Ga3CoRh12O24 (Pc), neutral gallium vacancy (V_Ga), Ga-rich
functional: ML-r2SCAN
unrelaxed formation energy E_f: 6 eV

Ba2Sb2O7 (Cmc2_1), neutral oxygen vacancy (V_O), O-rich
functional: ML-r2SCAN
unrelaxed formation energy E_f: 3.8 eV

TaN (Pm-3m), neutral Ta vacancy, Ta-rich
functional: ML-r2SCAN
unrelaxed formation energy E_f: 1.4 eV

NiAu3 (Pm-3m), neutral nickel vacancy (V_Ni), Ni-rich
functional: ML-r2SCAN
unrelaxed formation energy E_f: 0.42 eV

Zr3Cu4 (I4/mmm), neutral zirconium vacancy (V_Zr), Zr-rich
functional: ML-r2SCAN
unrelaxed formation energy E_f: 3.1 eV

Eu3O4Br (Cmcm), neutral europium vacancy (V_Eu), Eu-rich
functional: ML-r2SCAN
unrelaxed formation energy E_f: 9 eV

Co2RuSi3 (P4/mmm), neutral cobalt vacancy (V_Co), Co-rich
functional: ML-r2SCAN
unrelaxed formation energy E_f: 1.1 eV

MgB2C2 (Cmce), neutral C vacancy, C-rich
functional: ML-r2SCAN
unrelaxed formation energy E_f: 4.5 eV